Estimates from a network trained on simulations for known or invented materials (not first-principles results).

With ML-DFT-r2SCAN, we obtain for ScAl4N5 [P6_3mc, #186] an energy spacing of the two uppermost valence bands of 0.002 eV.